Estimates, from a fitted model

Columns: ML-estimated bandgap [eV]; ML-estimated polycrystalline Young's modulus [gigapascals]; ML-estimated enthalpy of formation ΔH_f [eV atom⁻¹]; ML-estimated static dielectric constant
Lu0.51Ho0.49VO4 (I41/amd, No. 141) is 3.67 143 -3.16 10.9
RbAl5O8 is 6.54 147 -3.32 7.9
Ca3FeSe4Cl is 1.35 53 -1.72 12.9
ordered MgSiAs0.5P1.5 is 2.08 89 -0.52 10.6
K3Hf7Ga3Se20 is 1.76 43.0 -1.34 15.4
Na3GaAs2 is 1.10 39.3 -0.54 13.7
Na0.98Ag0.02F is 8.40 70 -2.92 5.1
LiCaP is 2.27 98 -1.19 15.2
NaGaS2 (Fm-3m, No. 225) is 3.49 42.5 -1.18 9.9
CuAu0.25Li0.75Se4 is 1.02 44.2 -0.33 15.1
B0.95O0.05 is 1.88 405 -0.29 9.8
Ca0.92Sr0.08Yb2CuO5 is 2.80 150 -2.96 17.9
CsScS2 is 3.18 75 -2.01 13.0
SiBi0.9Y0.1Te3 is 0.32 35.7 -0.27 31.1
La10S14O is 2.81 85 -2.59 19.5
AgYO2 is 3.69 92 -2.53 9.8
Ba6Sm3MnIn3Te16 is 1.26 43.8 -1.40 16.6
Ti0.15Sb0.85S2 is 1.43 41.9 -0.41 82
CaNdGaO4 is 4.97 157 -3.16 17.0
Mo3N9O22 is 3.02 25.7 -0.59 6.7
InLiAs2O7 is 4.53 106 -1.75 8.7
Cs3Bi2AsS11 is 1.77 25.0 -0.61 11.7
Nd0.25Al1.75O3 is 6.98 284 -3.51 12.6
VCl5 is 1.89 14.9 -1.08 5.4